At the ML-HSE06 with spin–orbit coupling level, Si0.8125Ge0.1875/InP on Ge(110) (remark: this method failed a lab check) shows an electron barrier from the first layer into the second of 0.18 eV. According to ML-HSE06 with spin–orbit coupling, InP/In0.1875Al0.8125As0.5625Sb0.4375 on In0.0625Al0.4375Ga0.5As0.5Sb0.5(001) (remark: this method failed a lab check) has an electron barrier from the first layer into the second of 0.70 eV. According to ML-HSE06 with spin–orbit coupling, an Al0.875In0.125As/Hg0.25Zn0.1875Mg0.5625Se heterostructure, pseudomorphic on InP(110) (remark: this method failed a lab check) has an electron barrier from the first layer into the second of -0.62 eV. At the ML-HSE06 with spin–orbit coupling level, AlAs/Zn0.5Cd0.5S on GaAs(110) (remark: this method failed a lab check) shows an electron barrier from the first layer into the second of -0.56 eV. At the ML-HSE06 with spin–orbit coupling level, In0.1875Al0.1875Ga0.625Sb/In0.75Ga0.25As on InAs(001) (remark: this method failed a lab check) shows an electron barrier from the first layer into the second of -1.02 eV. According to ML-HSE06 with spin–orbit coupling, Hg0.625Zn0.3125Mg0.0625Te/CdTe on CdTe(110) (remark: this method failed a lab check) has an electron barrier from the first layer into the second of 0.69 eV. At the ML-HSE06 with spin–orbit coupling level, an Al0.9375In0.0625Sb/InAs heterostructure, pseudomorphic on In0.625Al0.375P(001) (remark: this method failed a lab check) shows an electron barrier from the first layer into the second of -0.73 eV. At the ML-HSE06 with spin–orbit coupling level, a Ga0.8125Al0.1875P/Al0.8125Ga0.1875As0.25P0.75 heterostructure, pseudomorphic on GaP(001) (remark: this method failed a lab check) shows an electron barrier from the first layer into the second of -0.39 eV. At the ML-HSE06 with spin–orbit coupling level, an AlSb0.625P0.375/Ga0.6875Al0.3125As heterostructure, pseudomorphic on GaAs(001) (remark: this method failed a lab check) shows an electron barrier from the first layer into the second of 0.29 eV. At the ML-HSE06 with spin–orbit coupling level, a GaAs/In0.125Al0.6875Ga0.1875As0.875P0.125 heterostructure, pseudomorphic on InP(110) (remark: this method failed a lab check) shows an electron barrier from the first layer into the second of 0.65 eV. At the ML-HSE06 with spin–orbit coupling level, an AlSb0.375P0.625/AlSb0.875As0.125 heterostructure, pseudomorphic on GaAs(001) (remark: this method failed a lab check) shows an electron barrier from the first layer into the second of 0.07 eV. At the ML-HSE06 with spin–orbit coupling level, a Ge0.40625Si0.59375/Ge0.75Si0.25 heterostructure, pseudomorphic on Si0.5Ge0.5(001) (remark: this method failed a lab check) shows an electron barrier from the first layer into the second of 0.24 eV.